Rough figures, taken from calculations and perturbed at random.

We consider the Mg-In pair (Mg_Hf–In_Hf) in m-HfO2 (remark: the host may rearrange around In_Hf–Mg_Hf(0)), for which the approximate DFT-HSE06 binding energy (positive if they attract) (between neutral defects) is about 1.11 eV.
With approximate DFT-HSE06, the binding energy (positive if they attract) (between neutral defects) for the Mg-Ca pair (Mg_Hf–Ca_Hf) in m-HfO2 (remark: the host may rearrange around Ca_Hf–Mg_Hf(0); the host may rearrange around Ca_Hf(0)) is 1.2 eV.
In this work, the binding energy (positive if they attract) (between neutral defects) for the vacancy-La pair (V_O–La_Hf) in o-HfO2 (Pca21) at the approximate DFT-HSE06 level is 4.27 eV.
What does approximate DFT-HSE06 give for the binding energy (positive if they attract) (between neutral defects) of the H-In pair (H_i–In_Zn) in wurtzite ZnO (P63mc)? about -0.3 eV.
Note that the approximate DFT-HSE06 segregation energy (from the interior of Al0.25Ga0.75N) for sulfur occupying the nitrogen site at the boundary between the Al0.25Ga0.75N layer and the underlying GaN(0001) (2.85×10¹⁴ per cm²) is -0.2 eV.
Evaluating the conduction offset (film less substrate) for P41212 SiO2(101) on R-3 ZnPtF6(01-12) with approximate r2SCAN+rVV10 with HSE06 band edges gives 3.10 eV.
Approximate DFT-r2SCAN upper bound on the migration barrier (within the (0 1 0) plane) for migration of the Fe interstitial in ordered ferroelectric ZrHfO4 (Pc, 3+ charge state, unpaired electrons: 1) (remark: If the spin changes on the way, to 3 unpaired electrons, the barrier in r2SCAN in the smaller cell could be as low as 2.37 eV; If the spin changes on the way, to 5 unpaired electrons, the barrier in r2SCAN could be as low as 2.23 eV; If the spin changes on the way, to 5 unpaired electrons, the barrier in HSE06 could be as low as 2.06 eV): about 3.94 eV.
With approximate DFT-r2SCAN, the vacancy formation energy for diffusion of the Sn_Rh-V_Rh complex in fcc Rh (Fm-3m) is about 1.99 eV.
When boron incorporated in the film on the silicon site surrounded by 6 titanium and 2 silicon atoms (site 7) in sample 8 of silicon contacted with amorphous Ti0.50Si0.50 is treated with approximate HSE06 + spin-orbit coupling, the shift of the electron barrier is -0.23 eV.
For Sn migration by the interstitial mechanism in ZnSe (F-43m, zinc-blende, charge 0), the migration barrier (in all three dimensions) expected from approximate DFT-HSE06 is 0.7 eV.
Approximate DFT-HSE06 | the Ga-B pair (Ga_Al–B_Al) in 2H-AlN | binding energy (positive if they attract) (Fermi level at the valence band's top) | 0.2 eV
The approximate DFT-HSE06 binding energy (positive if they attract) (F_O(+1) + Ga_Zr(+1) → F_O–Ga_Zr(+2)) for F on O's site next to Ga on Zr's site in monoclinic ZrO2 (P21/c) (remark: the host may rearrange around F_O–Ga_Zr(+2); the host may rearrange around Ga_Zr(+1)) is about -0.20 eV.
